A fitted model's guesses for materials that may not exist (not simulated directly)

A (01$\bar{1}$2) slab of DyNaTe$_2$ (space group R$\bar{3}$m, No. 166) (from the bulk band edges) was studied in ML-DFT-r2SCAN (remark: 4f levels left out), where its valence band maximum below the vacuum level equals 5.30 eV. Within ML-r2SCAN+rVV10, Mo$_6$AlZr$_2$ (space group C2/c, No. 15) is found to have a bulk modulus B$_0$ of 198 GPa. Within ML-DFT-r2SCAN, a dilute Pt solute in Y (space group Im-3m) is found to have a heat of solution with respect to the pure elemental solute of -2.01 eV. Within ML-DFT-r2SCAN, a (103) slab of Zn$_8$Ir$_2$Rh (space group Immm, No. 71) is found to have a surface formation energy of 1.31 J/m². the TaTe$_2$(20$\bar{1}$) (C2/m)/CdSe(110) (F$\bar{4}$3m) interface was studied in ML-r2SCAN+rVV10 with HSE06 band edges (remark: this method failed a lab check), where its n-SBH equals 0.28 eV. Within ML-r2SCAN+rVV10, amorphous Zr88Mo12 oxide (remark: a learned potential made the glass) is found to have an energy of formation from the elements of -3.46 eV atom⁻¹. Within ML-r2SCAN+U, the V$_{H}^{0}$ defect in PuH$_2$CP$_2$O$_6$ (space group C2/m, No. 12) (H-rich) is found to have an E$_{form}$ of 1.72 eV. Within ML-r2SCAN+rVV10, the PrPt$_2$(100) (Fd$\bar{3}$m)/AlGaN$_2$(100) (Pmc2$_1$) [wurtzite (11-20)] interface (remark: this method failed a lab check) is found to have a work of separation (WoS) of 2.38 J/m². the junction between InAs$_{0.9375}$Sb$_{0.0625}$ and Zn$_{0.6875}$Mg$_{0.3125}$Se$_{0.625}$Te$_{0.375}$ (substrate: InP(001)) was studied in ML-HSE06+SOC (remark: this method failed a lab check), where its CBM of Zn$_{0.6875}$Mg$_{0.3125}$Se$_{0.625}$Te$_{0.375}$ relative to InAs$_{0.9375}$Sb$_{0.0625}$ equals 1.06 eV. the Mn$_3$Ga(112) (I4/mmm)/CaMg$_2$Sb$_2$(0001) (P$\bar{3}$m1) interface was studied in ML-r2SCAN+rVV10 (remark: this method failed a lab check), where its work of separation (WoS) equals 1.23 J/m². Within an ML model of a learned potential, amorphous S-Sb-Ge-As (29 at.% Sb, 20 at.% Ge and 10 at.% As, balance S) is found to have a mass per unit volume of 4.24 g/cm3. La12Ni6O25 (space group C222) was studied in ML-r2SCAN+U, where its predicted band-gap energy equals 0.00 eV. Within ML-HSE06+SOC, the junction between Al$_{0.5}$Ga$_{0.5}$As and In$_{0.1875}$Al$_{0.0625}$Ga$_{0.75}$As$_{0.375}$P$_{0.625}$ (substrate: InP(001)) (remark: this method failed a lab check) is found to have a CBM of In$_{0.1875}$Al$_{0.0625}$Ga$_{0.75}$As$_{0.375}$P$_{0.625}$ relative to Al$_{0.5}$Ga$_{0.5}$As of -0.23 eV. Within ML-r2SCAN+rVV10, AlO$_4$N (space group I$\bar{4}$m2, No. 119) is found to have a m$_e$* of 3.2 m0. YLuSrTe$_4$ (space group Pnma, No. 62) was studied in ML-DFT-r2SCAN, where its elastic shear modulus equals 22.6 GPa. Within ML-r2SCAN+rVV10, Sb(0001) on top of V$_2$O$_5$(001) (remark: this method failed a lab check) is found to have an interfacial cleavage energy of 0.41 J/m².